Estimated by a model fitted to DFT

[ML-r²SCAN+rVV10] β′-TaRu (101) on top of rock-salt NiO (100) (remark: this method failed a lab check: work of separation): work of separation = 2.4 J/m²
[ML-r²SCAN+rVV10] C15 YNi2 (111) on top of hexagonal SrAg5 (0001): work of separation = 2.4 J/m²